tetragonal Al4SiSe4 in No. 82 was studied in ML-HSEsol, where its ε_inf equals 6.59. Within ML-r2SCAN, rhombohedral ordered In0.5Al0.5Te in No. 160 is found to have an ε_inf of 8.01. Within ML-r2SCAN, Tm3Mg2Sn6Sb3S4O32 in Pc is found to have an ε_inf of 3.88. monoclinic Mg2NiSnMo2Au2O12 in No. 15 was studied in ML-HSE06, on the structure from r2SCAN+U, where its ε_inf equals 4.25. Within ML-HSE06, tetragonal CaBeF4 in No. 141 is found to have an ε_inf of 1.96. Within ML-PBEsol+U, BeSe in P63/mmc is found to have an ε_inf of 10.0. Within ML-HSE06, Na10CdAs4P8Au4 in P1 is found to have an ε_inf of 8.3. LiMg11HgAu5Al6O24 in P2/m was studied in ML-r2SCAN and r2SCAN+rVV10, where its ε_inf equals 4.98. Within ML-HSE06, triclinic I16H12Cl2CoN8 in No. 2 is found to have an ε_inf of 4.79. ScCrCl6 in P4212 was studied in ML-HSE06, where its ε_inf equals 3.36. monoclinic TlCuAsO4 in No. 15 was studied in ML-PBEsol+U, where its ε_inf equals 4.46. cubic Cs2NaAs3O9 in No. 198 was studied in ML-r2SCAN, where its ε_elec from r2SCAN equals 2.50. monoclinic Y7ScTe12 in No. 11 was studied in ML-r2SCAN and r2SCAN+rVV10, where its ε_inf equals 8.6. orthorhombic Sr3Sb2O in No. 55 was studied in ML-r2SCAN and r2SCAN+rVV10, where its ε_inf equals 7.72. YBi2O4F in P4/mmm was studied in ML-r2SCAN, where its ε_elec from r2SCAN equals 4.97. orthorhombic NaLaPbO4 in No. 26 was studied in ML-r2SCAN, where its ε_elec from r2SCAN equals 4.47. monoclinic Sr2P3 in No. 14 was studied in ML-HSE06, where its ε_inf equals 8.1. Within ML-r2SCAN, Ba2SbAsP2O12 in P-1 is found to have an ε_inf of 2.92. H2BOF3·H2O in P21/c was studied in ML-HSE06, where its ε_inf equals 1.91. rhombohedral Ca7Ti(BO3)6 in No. 148 was studied in ML-HSE06, where its ε_inf equals 2.99. monoclinic Mg2Sc2SnGeTe7 in No. 14 was studied in ML-r2SCAN, where its ε_inf equals 12.2. Within ML-r2SCAN, triclinic Ba4V3AsO14 in No. 2 is found to have an ε_elec from r2SCAN of 3.38. cubic (PH4)2KFeF6 in No. 225 was studied in ML-HSE06, where its ε_inf equals 2.25. Within ML-r2SCAN, leonardsenite (MgAlF5·2H2O) is found to have an ε_inf of 1.96. orthorhombic BaDy2Se4 in No. 62 was studied in ML-r2SCAN, where its ε_elec from r2SCAN equals 6.19. rhombohedral CeYAl2O6 in No. 155 was studied in ML-r2SCAN and HSE06, where its ε_inf equals 3.90. Within ML-r2SCAN+rVV10 and HSE06, Pr2Y4Lu2NiSe13 in Cm is found to have an ε_inf of 7.14. Within ML-r2SCAN+U and HSE06, monoclinic SrAg(SO4)F·2H2O in No. 11 is found to have an ε_inf of 2.53. Within ML-r2SCAN, monoclinic FrThAgSb4S9 in No. 8 is found to have an ε_elec from r2SCAN of 8.4. triclinic Ac4CoCr3O12 in No. 2 was studied in ML-HSE06, where its ε_inf equals 5.19. NdB3O6 in C2/c was studied in ML-r2SCAN, where its ε_inf equals 3.12. Mn3Cu18Bi6Pd3O37 in C2 was studied in ML-r2SCAN+U and HSE06, where its ε_inf equals 6.38.